Estimated by a model fitted to DFT

According to ML-predicted r2SCAN+rVV10, the TbHg(100)/AlGaN2(100) [wurtzite (11-20)] interface (remark: this method failed a lab check: work of separation) has a work of interfacial separation of 3.24 J/m2. At the ML-predicted r2SCAN+rVV10 level, P21/m ZrTe3(001) on F-43m CdTe(110) (remark: this method failed a lab check: work of separation) shows a work of interfacial separation of 0.21 J/m2.